ML estimates for real and hypothetical materials

Within ML-r²SCAN, a dilute Mg solute in Zn (P63/mmc) is found to have a heat of solution from its element of 0.02 eV.
Within ML-r²SCAN, a dilute Ge solute in Nb (Im-3m) is found to have a heat of solution from its element of -1.02 eV.
Tungsten dissolved at low concentration in face-centered cubic Rh was studied in ML-r²SCAN, where its heat of solution from its element equals -1.14 eV.
Palladium dissolved at low concentration in Ca (P63/mmc, No. 194) was studied in ML-r²SCAN, where its heat of solution from its element equals -0.77 eV.
Calcium dissolved at low concentration in fcc Pt was studied in ML-r²SCAN, where its heat of solution from its element equals -2.30 eV.
Copper dissolved at low concentration in Re (Fm-3m, No. 225) was studied in ML-r²SCAN, where its heat of solution from its element equals 0.67 eV.
Within ML-r²SCAN, cobalt dissolved at low concentration in Al (P6/mmm, No. 191) is found to have a heat of solution from its element of -0.77 eV.